Approximate values from a learned model for possibly hypothetical materials (not calculations)

1. CdIn4P4Se [R3m], Se on P's site: ML-r2SCAN+rVV10 with HSE06 band edges (remark: further charges may be stable) transition level above valence band (+1/0) 1.3 eV